Compound	Functional	Remark	Electron barrier [eV]
MoO₂(100) [P2₁/c] on top of GaN(112̄0) [P6₃mc]	ML-r2SCAN+rVV10 with HSE06 band edges	this method failed a lab check	1.1
TiO(001) [C2/m] on top of SrHCl(001) [P4/nmm]	ML-r2SCAN+rVV10 with HSE06 band edges	this method failed a lab check	0.8
ScS(100) [Fm3̄m] on top of Sb₂Te₂Se(0001) [R3̄m]	ML-r2SCAN+rVV10 with HSE06 band edges	this method failed a lab check	-0.5
HfB₂(101̄1) [P6/mmm] on top of Ba₃SiO₅(001) [I4/mcm]	ML-r2SCAN+rVV10 with HSE06 band edges	this method failed a lab check	2.8
Pm-3m ErMg(100) on Pmn21 Ag2HgGeS4(010)	ML-r2SCAN+rVV10 with HSE06 band edges	this method failed a lab check; 4f levels left out	0.3
Cmcm Fe3Al2Si4(001) on P-3m1 CaCd2P2(0001)	ML-r2SCAN+rVV10 with HSE06 band edges	this method failed a lab check	0.7
Cu(110) [Fm3̄m] on top of ErNiSb(110) [F4̄3m]	ML-r2SCAN+rVV10 with HSE06 band edges	this method failed a lab check; 4f levels left out	0.2
Fm-3m TiN(100) on Pnma GdGaO3(100)	ML-r2SCAN+rVV10 with HSE06 band edges	this method failed a lab check; 4f levels left out	1.4
Sn(110) [I4₁/amd] on top of Bi₂Te₃(0001) [R3̄m]	ML-r2SCAN+rVV10 with HSE06 band edges	this method failed a lab check	-0.7
PdAs₂(110) [Pa3̄] on top of KNdTe₂(0001) [R3̄m]	ML-r2SCAN+rVV10 with HSE06 band edges	this method failed a lab check; 4f levels left out	1.8
PtSb(101̄1) [P6₃/mmc] on top of PbClF(001) [P4/nmm]	ML-r2SCAN+rVV10 with HSE06 band edges	this method failed a lab check	1.2
RuO₂(110) [P4₂/mnm] on top of ZnGeO₃(0001) [R3̄]	ML-r2SCAN+rVV10 with HSE06 band edges	this method failed a lab check	2.7
TiRu(100) [Pm3̄m] on top of Cu₂HgSiTe₄(001) [I4̄2m]	ML-r2SCAN+rVV10 with HSE06 band edges	this method failed a lab check	0.4
ScPt(110) [Pm3̄m] on top of CaZnF₄(112) [I4₁/a]	ML-r2SCAN+rVV10 with HSE06 band edges	this method failed a lab check	1.3
TmMg(100) [Pm3̄m] on top of Zn₂PN₃(100) [Cmc2₁]	ML-r2SCAN+rVV10 with HSE06 band edges	this method failed a lab check; 4f levels left out	1.8
Ta₂Te₃(201̄) [C2/m] on top of Ti₃SiO₈(001) [I4̄2m]	ML-r2SCAN+rVV10 with HSE06 band edges	this method failed a lab check	0.9
TaP(001) [I4₁md] on top of Li₂S(110) [Fm3̄m], lattice match 2	ML-r2SCAN+rVV10 with HSE06 band edges	this method failed a lab check	1.0
TaMoN(001) [P4/nmm] on top of ZnGa₂O₄(110) [Fd3̄m]	ML-r2SCAN+rVV10 with HSE06 band edges	this method failed a lab check	0.6
MoSi₂(001) [I4/mmm] on top of Zn₃P₂(001) [P4₂/nmc]	ML-r2SCAN+rVV10 with HSE06 band edges	this method failed a lab check	0.9
NbIr₃(110) [Pm3̄m] on top of InGaAs₂(112) [P4̄m2] [zincblende (110)]	ML-r2SCAN+rVV10 with HSE06 band edges	this method failed a lab check	0.1
Mo₂N(001) [I4₁/amd] on top of CdSe(101̄0) [P6₃mc]	ML-r2SCAN+rVV10 with HSE06 band edges	this method failed a lab check	-0.1
Pb(111) [Fm3̄m] on top of Ba₅Sb₄(100) [Cmce]	ML-r2SCAN+rVV10 with HSE06 band edges	this method failed a lab check	0.3
TiAl(110) [P4/mmm] on top of SrAgP(0001) [P6₃/mmc]	ML-r2SCAN+rVV10 with HSE06 band edges	this method failed a lab check	1.0
Ir₃Si(001) [I4/mcm] on top of Te(101̄0) [P3₁21]	ML-r2SCAN+rVV10 with HSE06 band edges	this method failed a lab check	0.3
Cmce Ga(100) on R3m InGaZnO4(11-20)	ML-r2SCAN+rVV10 with HSE06 band edges	this method failed a lab check	0.0
Cd(0001) [P6₃/mmc] on top of Na₂HgO₂(110) [I4/mmm]	ML-r2SCAN+rVV10 with HSE06 band edges	this method failed a lab check	0.3
NbPd₃(001) [I4/mmm] on top of Cu₂MgSiSe₄(010) [Pmn2₁]	ML-r2SCAN+rVV10 with HSE06 band edges	this method failed a lab check	1.0
YP(100) [Fm3̄m] on top of CaSO₄(010) [Cmcm]	ML-r2SCAN+rVV10 with HSE06 band edges	this method failed a lab check	3.0
CuAl₂(211) [I4/mcm] on top of AgGaSe₂(110) [I4̄2d]	ML-r2SCAN+rVV10 with HSE06 band edges	this method failed a lab check	0.1
ZrC(100) [Fm3̄m] on top of Ba₃P₂O₈(011̄5) [R3̄m]	ML-r2SCAN+rVV10 with HSE06 band edges	this method failed a lab check	2.9
Pd₂Si(101̄0) [P6̄2m] on top of CaS(100) [Fm3̄m]	ML-r2SCAN+rVV10 with HSE06 band edges	this method failed a lab check	1.1
Cmcm V2B3(010) on P-3m1 Mg3Nb6O11(01-12)	ML-r2SCAN+rVV10 with HSE06 band edges	this method failed a lab check	0.5